A fitted model's guesses for possibly hypothetical materials (not simulated directly):

According to ML-r²SCAN+rVV10, P-3m1 Co2AlSi2(0001) on Fm-3m LiBr(110), fit 3 (remark: this method failed a lab check) has an ideal work of separation (W_sep) of 0.34 J/m². At the ML-DFT (r2SCAN) level, the V_Sr^0 defect in Sr2Al5Ru3Pt2Au3 [No. 25] (Sr-rich regime) shows a defect formation energy of 3.66 eV. According to ML-hybrid DFT (HSE06), ZnAl2GeAs4 [No. 17] has a predicted band gap of 1.50 eV. According to ML-DFT (r2SCAN), the (401) surface of RuSi [C2/m] has a surface energy of 2.03 J/m². According to ML-DFT (r2SCAN), ScTiCoRh [No. 99] has an incompressibility of 150 GPa. According to ML-r²SCAN+rVV10, the K5InSe4 (010) surface [No. 31] has a valence band maximum below the vacuum level of 3.45 eV. At the ML-DFT (r2SCAN) level, triclinic Mg2V2O7 shows a Tr(κ_L)/3 of the isotopically pure material at 300 K (BTE, r2SCAN functional) of 2.58 W m⁻¹ K⁻¹. According to ML-r²SCAN with hybrid band edges, amorphous Y2S3 on 4H-SiC (remark: a learned potential made the glass; this method failed a lab check) has an electron injection barrier of -0.15 eV.